Machine-learning estimates, not calculations

Pt6Si5(001) on a SrS(100) substrate | surrogate r²SCAN+rVV10 (remark: this method failed a lab check: work of separation) | separation work 1.01 J/m2
Pm-3m PrCd(111) on Fm-3m Pt(111) | surrogate r²SCAN+rVV10 | separation work 4.01 J/m2
HfGeO4(001) on a SrZn2P2(0001) substrate | surrogate r²SCAN+rVV10 | separation work 0.91 J/m2
Sn(100) on Ta2Si(101) | surrogate r²SCAN+rVV10 (remark: this method has passed no lab check, and failed one on pairs that react) | ideal work of separation (W_sep) 2.34 J/m2